{"compound": "Ca12Zn6In", "space_group": "Im-3", "method": "ML-r2SCAN meta-GGA", "cohesive energy [eV/atom]": 2.07}
{"compound": "LaPd2Te6", "space_group": "R-3, rhombohedral", "method": "ML-r2SCAN+rVV10", "cohesive energy [eV/atom]": 3.75}
{"compound": "CaRh14Zn", "space_group": "Amm2, orthorhombic", "method": "ML-r2SCAN meta-GGA", "cohesive energy [eV/atom]": 5.04}
{"compound": "Ra7Tl5Sn14Br2Cl45", "space_group": "C2/m", "method": "ML-r2SCAN+rVV10", "cohesive energy [eV/atom]": 3.55}